Surrogate-model predictions

crystal & space group & system & method & remark & result \\
\hline
4H-silicon carbide & P6$_3$mc, hexagonal & nearest-neighbor Al$_{\mathrm{Si}}$–Cl$_{\mathrm{i}}$ pair & ML-estimated hybrid DFT (HSE06) & - & E$_b$ (> 0 is attractive) for Fermi energy at mid-gap 0.98 eV \\
cubic scandium oxide & - & nearest-neighbor As$_{\mathrm{O}}$–Ta$_{\mathrm{Sc}}$ pair & surrogate hybrid DFT (HSE06) & - & E$_b$ (> 0 is attractive) for (As$_{\mathrm{O}}$-Ta$_{\mathrm{Sc}}$)$^{×}$ formed from As$_{\mathrm{O}}$′ + Ta$_{\mathrm{Sc}}^{•}$ 1.09 eV \\
monoclinic HZO (HfZrO$_4$) & Pc, monoclinic & nearest-neighbor Ba$_{\mathrm{Zr}}$–Na$_{\mathrm{Zr}}$ pair, atomically ordered alloy & ML-hybrid DFT (HSE06) & shallow levels aren't counted & ε(−/0) − E$_v$ 0.95 eV \\
cubic gallium arsenide & - & nearest-neighbor Li$_{\mathrm{Ga}}$–V$_{\mathrm{Ga}}$ pair & ML-estimated hybrid DFT (HSE06) & shallow levels aren't counted & ε(4−/3−) − E$_v$ 1.09 eV \\
monoclinic ZrO2 & P21/c & Al on Zr's site next to interstitial C & ML-predicted hybrid DFT (HSE06) & shallow levels aren't counted & ε(0/+) − E$_v$ 3.18 eV \\
CdTe & F-43m & S migration by the vacancy mechanism, zinc-blende, on Te's site, paired with a vacancy of Te, charge +2 & ML-hybrid DFT (HSE06) & - & migration barrier 1.39 eV \\
sinoite (disilicon dinitride oxide) & - & nearest-neighbor N$_{\mathrm{O}}$–Sr$_{\mathrm{Si}}$ pair & ML-predicted hybrid DFT (HSE06) & shallow levels aren't counted & ε(−/0) − E$_v$ 2.21 eV \\
hexagonal lanthanum oxide & P-3m1, trigonal & nearest-neighbor Mo$_{\mathrm{La}}$–N$_{\mathrm{i}}$ pair & ML-hybrid DFT (HSE06) & - & E$_b$ (> 0 is attractive) for (Mo$_{\mathrm{La}}$-N$_{\mathrm{i}}$)$^{••••}$ formed from Mo$_{\mathrm{La}}^{•••}$ + N$_{\mathrm{i}}^{•}$ 0.44 eV \\
ordered zinc-blende InGaAs$_2$ & - & interstitial W (W$_{\mathrm{i}}$) diffusion, neutral charge state & ML-DFT (r2SCAN) & - & migration barrier 0.81 eV \\
fluorite-type nickel disilicide & - & Si-vacancy-assisted migration of Si-site Ti & ML-estimated DFT (r2SCAN) & - & migration barrier 1.81 eV \\
zinc-blende indium phosphide & - & interstitial Pt (Pt$_{\mathrm{i}}$) diffusion, 2+ charge state & ML-predicted hybrid DFT (HSE06) & - & migration barrier 1.1 eV \\
bulk 2H-tungsten diselenide & - & interstitial Mo (Mo$_{\mathrm{i}}$) diffusion, 2+ charge state & ML-predicted hybrid DFT (HSE06) & - & migration barrier 1.51 eV \\
theta-alumina & - & nearest-neighbor Sn$_{\mathrm{Al}}$–V$_{\mathrm{Al}}$ pair & ML-predicted hybrid DFT (HSE06) & - & E$_b$ (> 0 is attractive) for (Sn$_{\mathrm{Al}}$-V$_{\mathrm{Al}}$)$^{•}$ formed from Sn$_{\mathrm{Al}}^{•}$ + V$_{\mathrm{Al}}^{×}$ 0.19 eV \\
periclase (magnesium oxide) & - & nearest-neighbor As$_{\mathrm{O}}$–V$_{\mathrm{Mg}}$ pair & estimated hybrid DFT (HSE06) & shallow levels aren't counted & ε(3−/2−) − E$_v$ 4.38 eV \\
wurtzite gallium nitride & - & nearest-neighbor Na$_{\mathrm{Ga}}$–O$_{\mathrm{N}}$ pair & estimated hybrid DFT (HSE06) & - & E$_b$ (> 0 is attractive) for (Na$_{\mathrm{Ga}}$-O$_{\mathrm{N}}$)′ formed from Na$_{\mathrm{Ga}}$′′ + O$_{\mathrm{N}}^{•}$ 1.84 eV \\
cubic boron nitride & - & nearest-neighbor Nb$_{\mathrm{B}}$–B$_{\mathrm{i}}$ pair & surrogate hybrid DFT (HSE06) & - & E$_b$ (> 0 is attractive) for (Nb$_{\mathrm{B}}$-B$_{\mathrm{i}}$)$^{•}$ formed from Nb$_{\mathrm{B}}^{×}$ + B$_{\mathrm{i}}^{•}$ 1.6 eV \\
hexagonal germanium dioxide & - & nearest-neighbor S$_{\mathrm{O}}$–N$_{\mathrm{i}}$ pair & estimated hybrid DFT (HSE06) & shallow levels aren't counted & E$_c$ − ε(0/+) 2.45 eV \\
zinc-blende ZnSe & F-43m, cubic & nearest-neighbor As$_{\mathrm{Se}}$–Hf$_{\mathrm{Zn}}$ pair & ML-predicted hybrid DFT (HSE06) & shallow levels aren't counted & ε(0/+) − E$_v$ 2.4 eV \\
tetragonal strontium titanate & I4/mcm, tetragonal & nearest-neighbor Cr$_{\mathrm{i}}$–Na$_{\mathrm{i}}$ pair & ML-hybrid DFT (HSE06) & shallow levels aren't counted & ε(+/2+) − E$_v$ 3.08 eV \\
beta-silicon nitride & - & nearest-neighbor Cd$_{\mathrm{Si}}$–S$_{\mathrm{N}}$ pair & surrogate hybrid DFT (HSE06) & shallow levels aren't counted & ε(3−/−) − E$_v$ 5.58 eV \\
monoclinic IGZO (InGaZnO$_4$) & P2/m, monoclinic & nearest-neighbor Ti$_{\mathrm{Ga}}$–H$_{\mathrm{i}}$ pair, atomically ordered alloy & surrogate hybrid DFT (HSE06) & - & E$_b$ (> 0 is attractive) for (Ti$_{\mathrm{Ga}}$-H$_{\mathrm{i}}$)$^{••}$ formed from Ti$_{\mathrm{Ga}}^{•}$ + H$_{\mathrm{i}}^{•}$ -0.25 eV \\
alpha-quartz SiO2 & P3221 & Ge on Si's site next to interstitial Cu & ML-predicted hybrid DFT (HSE06) & - & E$_b$ (> 0 is attractive) for (Ge$_{\mathrm{Si}}$-Cu$_{\mathrm{i}}$)$^{••}$ formed from Ge$_{\mathrm{Si}}^{×}$ + Cu$_{\mathrm{i}}^{••}$ 0.04 eV \\
monoclinic HfO2 & P21/c & vacancy of Hf next to a vacancy of Hf & surrogate hybrid DFT (HSE06) & shallow levels aren't counted & E$_c$ − ε(4−/3−) 3.43 eV \\
monoclinic gallium oxide & - & nearest-neighbor N$_{\mathrm{O}}$–Be$_{\mathrm{i}}$ pair & ML-predicted hybrid DFT (HSE06) & - & E$_b$ (> 0 is attractive) for neutral defects 3.13 eV \\
fcc copper & - & Cu-vacancy-assisted migration of Cu-site O & surrogate DFT (r2SCAN) & - & migration barrier 0.66 eV \\
diamond-cubic silicon & - & interstitial vanadium diffusion, 1+ charge state & ML-DFT (r2SCAN) & - & migration barrier 1.18 eV \\
tetragonal zirconium silicate (ZrSiO$_4$) & I4$_1$/amd, tetragonal & nearest-neighbor P$_{\mathrm{Si}}$–Re$_{\mathrm{Si}}$ pair & ML-hybrid DFT (HSE06) & shallow levels aren't counted & ε(2+/3+) − E$_v$ 2.62 eV \\
2H-aluminum nitride & - & nearest-neighbor Mo$_{\mathrm{Al}}$–Nb$_{\mathrm{Al}}$ pair & ML-predicted hybrid DFT (HSE06) & - & E$_b$ (> 0 is attractive) for (Mo$_{\mathrm{Al}}$-Nb$_{\mathrm{Al}}$)$^{×}$ formed from Mo$_{\mathrm{Al}}^{×}$ + Nb$_{\mathrm{Al}}^{×}$ 0.94 eV \\
TaC & Fm-3m & Pt migration by the vacancy mechanism, rock-salt, on C's site, paired with a vacancy of C & ML-DFT (r2SCAN) & - & migration barrier 3.92 eV \\
diamond (carbon) & - & nearest-neighbor Pd$_{\mathrm{C}}$–C$_{\mathrm{i}}$ pair & estimated hybrid DFT (HSE06) & shallow levels aren't counted & ε(2−/−) − E$_v$ 4.26 eV \\
YF3 & Pnma & Cu migration by the interstitial mechanism, orthorhombic, charge +2 & ML-estimated hybrid DFT (HSE06) & - & migration barrier 1.6 eV \\
rhombohedral LaAlO3 & R-3c & Mg on Al's site next to Zr on La's site & ML-predicted hybrid DFT (HSE06) & - & E$_b$ (> 0 is attractive) for neutral defects 4.84 eV \\